Estimates for ideal, clean interfaces

ML-estimated r2SCAN+rVV10 run on cubic PdCu3(100) covered by body-centered cubic Ta(100) finished: work of separation per unit area = 3.98 J/m²
ML-estimated r2SCAN+rVV10 run on cubic KCl(100) covered by orthorhombic SrCO3(101) finished: work of separation per unit area = 0.3 J/m²